Estimated by a model fitted to DFT

trigonal ZrTe$_2$(0001)/tetragonal SrNb$_4$O$_6$(001)
functional: estimated r2SCAN+rVV10
work per unit area to separate the interface into two free surfaces: 1 J m⁻²